Machine-learning estimates, not calculations

cubic ZnS(110)/rhombohedral Cs2O(10-14) junction | ML-r2SCAN+rVV10 | work of interfacial separation: 0.38 J m-2
cubic CuI(100)/tetragonal Cu2ZnGeTe4(001) junction | ML-r2SCAN+rVV10 | work of interfacial separation: 0.54 J m-2
cubic Th(111)/cubic Fe4N(110) junction | ML-r2SCAN+rVV10 | work of interfacial separation: 3.47 J m-2
Im-3m Nb(100) on I-43d Cu15Si4(110) | ML-r2SCAN+rVV10 | work of interfacial separation: 3.94 J m-2
orthorhombic Ca3VN3(100)/tetragonal RbAlF4(001) junction | ML-r2SCAN+rVV10 | work of interfacial separation: 0.4 J m-2
hexagonal BaAgSb(10-12)/orthorhombic ZnSiN2(100) junction | ML-r2SCAN+rVV10 | work of interfacial separation: 1.41 J m-2
orthorhombic NiSb2(010)/hexagonal Ru(10-10) junction | ML-r2SCAN+rVV10 | work of interfacial separation: 2.79 J m-2
Ag(111)/TiO2-terminated SrTiO3(001) (cubic perovskite type) | ML-r2SCAN+rVV10 (remark: this method failed a lab check: a work of adhesion's change between two substrates) | work of separation (WoS): 0.86 J m-2
hexagonal AlN(10-10)/tetragonal CaMoO4(101) junction | ML-r2SCAN+rVV10 | work of interfacial separation: 1.38 J m-2
Fm-3m TiN(100) on Fm-3m ZrO2(111) | ML-r2SCAN+rVV10 (remark: this method failed a lab check: work of separation) | work of interfacial separation: 1.55 J m-2
cubic ScAl3(111)/rhombohedral LiCoO2(0001) junction | ML-r2SCAN+rVV10 (remark: this method failed a lab check: work of separation) | work of interfacial separation: 0.98 J m-2
Pm-3m LaMg(111) on I-42d SiO2(100) | ML-r2SCAN+rVV10 (remark: this method failed a lab check: work of separation) | work of interfacial separation: 2.8 J m-2
hexagonal AlB2(10-12)/cubic CoSi(100) junction | ML-r2SCAN+rVV10 | work of interfacial separation: 2.92 J m-2
F-43m ZnTe(100) on I-42m Cu2CdSnTe4(001) | ML-r2SCAN+rVV10 | work of interfacial separation: 0.75 J m-2
Pb(111)/YF3(010) (β-YF3 type) | ML-r2SCAN+rVV10 (remark: this method failed a lab check: a work of adhesion's change between two substrates) | work of separation (WoS): 0.26 J m-2
hexagonal Pd2Ge(10-10)/cubic VTc(100) junction | ML-r2SCAN+rVV10 | work of interfacial separation: 4.28 J m-2